Neural-network predictions for known or invented materials (not calculations)

Ni3Sn4(001) [C2/m] on top of GeSe(001) [Pnma]; ML-r²SCAN+rVV10 with HSE06 band edges (remark: this method failed a lab check); hole barrier: 0.5 eV
NbIr3(110) [Pm-3m] on top of InN(11-20) [P6_3mc]; ML-r²SCAN+rVV10 with HSE06 band edges (remark: this method failed a lab check); hole barrier: 1.4 eV
Mn5Ge3(0001) [P6_3/mcm] on top of HoAuSn(110) [F-43m]; ML-r²SCAN+rVV10 with HSE06 band edges (remark: this method failed a lab check; 4f levels left out); hole barrier: -0.1 eV
TiGe2(010) [Fddd] on top of PtO2(110) [Pnnm]; ML-r²SCAN+rVV10 with HSE06 band edges (remark: this method failed a lab check); hole barrier: 1.2 eV
TbAs(100) [Fm-3m] on top of HfO2(11-1) [P2_1/c]; ML-r²SCAN+rVV10 with HSE06 band edges (remark: this method failed a lab check; 4f levels left out); hole barrier: 4.0 eV
MoSi2(001) [I4/mmm] on top of La2O2Se(01-11) [P-3m1]; ML-r²SCAN+rVV10 with HSE06 band edges (remark: this method failed a lab check); hole barrier: 2.2 eV
YSi2(103) [I4_1/amd] on top of CdSe(110) [F-43m], lattice match 3; ML-r²SCAN+rVV10 with HSE06 band edges (remark: this method failed a lab check); hole barrier: 1.4 eV
HfSi2(010) [Cmcm] on top of Ca3SnO(100) [Pm-3m]; ML-r²SCAN+rVV10 with HSE06 band edges (remark: this method failed a lab check); hole barrier: -0.4 eV
TiGe2(111) [Fddd] on top of Si2CN4(100) [Aea2]; ML-r²SCAN+rVV10 with HSE06 band edges (remark: this method failed a lab check); hole barrier: 2.5 eV
Fm-3m Cu(111) on F-43m GaSb(110); ML-r²SCAN+rVV10 with HSE06 band edges (remark: this method failed a lab check); hole barrier: 0.3 eV
ZrSi2(021) [Cmcm] on top of CaSnF6(01-12) [R-3]; ML-r²SCAN+rVV10 with HSE06 band edges (remark: this method failed a lab check); hole barrier: 7.0 eV
HfN(100) [Fm-3m] on top of ZnSb(001) [Pbca]; ML-r²SCAN+rVV10 with HSE06 band edges (remark: this method failed a lab check); hole barrier: 0.1 eV
TiIr3(100) [Pm-3m] on top of ZnGeO3(0001) [R-3]; ML-r²SCAN+rVV10 with HSE06 band edges (remark: this method failed a lab check); hole barrier: 4.1 eV
Ta3Al2C(100) [P4_132] on top of Ge(111) [Fd-3m]; ML-r²SCAN+rVV10 with HSE06 band edges (remark: this method failed a lab check); hole barrier: 0.1 eV
Pt2Si(100) [I4/mmm] on top of InGaN2(100) [Pmc2_1] [wurtzite (11-20)]; ML-r²SCAN+rVV10 with HSE06 band edges (remark: this method failed a lab check); hole barrier: 1.5 eV
Pm-3m PdCu3(100) on Pm-3m Ca3BiN(100); ML-r²SCAN+rVV10 with HSE06 band edges (remark: this method failed a lab check); hole barrier: -0.1 eV
MoSi2(101) [I4/mmm] on top of La2Hf2O7(110) [Fd-3m]; ML-r²SCAN+rVV10 with HSE06 band edges (remark: this method failed a lab check); hole barrier: 3.6 eV
CuAu(101) [P4/mmm] on top of MgAl2Se4(0001) [R-3m]; ML-r²SCAN+rVV10 with HSE06 band edges (remark: this method failed a lab check); hole barrier: 1.3 eV
SrAg5(10-10) [P6/mmm] on top of K2MgH4(001) [I4/mmm], lattice match 2; ML-r²SCAN+rVV10 with HSE06 band edges (remark: this method failed a lab check); hole barrier: 3.1 eV
Y2C(0001) [R-3m] on top of MgTe2(100) [Pa-3]; ML-r²SCAN+rVV10 with HSE06 band edges (remark: this method failed a lab check); hole barrier: 1.2 eV
NiAl(110) [Pm-3m] on top of Ba3P2O8(0001) [R-3m], lattice match 2; ML-r²SCAN+rVV10 with HSE06 band edges (remark: this method failed a lab check); hole barrier: 2.4 eV
TaP(001) [I4_1md] on top of AlAsO4(10-12) [P3_121], lattice match 2; ML-r²SCAN+rVV10 with HSE06 band edges (remark: this method failed a lab check); hole barrier: 5.1 eV
ScAs(100) [Fm-3m] on top of MgGeN2(100) [Pna2_1]; ML-r²SCAN+rVV10 with HSE06 band edges (remark: this method failed a lab check); hole barrier: 2.3 eV
NbAs(101) [I4_1md] on top of OsP2(101) [Pnnm], lattice match 2; ML-r²SCAN+rVV10 with HSE06 band edges (remark: this method failed a lab check); hole barrier: 0.8 eV
RuAl(100) [Pm-3m] on top of K2Te(111) [Fm-3m]; ML-r²SCAN+rVV10 with HSE06 band edges (remark: this method failed a lab check); hole barrier: 2.6 eV
NbPd3(001) [I4/mmm] on top of PbTiO3(100) [Pm-3m]; ML-r²SCAN+rVV10 with HSE06 band edges (remark: this method failed a lab check); hole barrier: 2.6 eV
Ga(001) [Cmce] on top of BaTe(100) [Fm-3m]; ML-r²SCAN+rVV10 with HSE06 band edges (remark: this method failed a lab check); hole barrier: 1.3 eV
Ag(100) [Fm-3m] on top of Cu2ZnGeTe4(001) [I-4]; ML-r²SCAN+rVV10 with HSE06 band edges (remark: this method failed a lab check); hole barrier: 0.2 eV
In(101) [I4/mmm] on top of CsPbF3(110) [Pm-3m]; ML-r²SCAN+rVV10 with HSE06 band edges (remark: this method failed a lab check); hole barrier: 1.8 eV
NdMg2(111) [Fd-3m] on top of Tl2BeF4(001) [Pnma]; ML-r²SCAN+rVV10 with HSE06 band edges (remark: this method failed a lab check; 4f levels left out); hole barrier: 4.1 eV
TiSi2(001) [Fddd] on top of BaMg2P2(0001) [P-3m1]; ML-r²SCAN+rVV10 with HSE06 band edges (remark: this method failed a lab check); hole barrier: 1.5 eV
Ir4Si5(100) [P2_1/m] on top of V2O5(001) [P2_1/m]; ML-r²SCAN+rVV10 with HSE06 band edges (remark: this method failed a lab check); hole barrier: 2.5 eV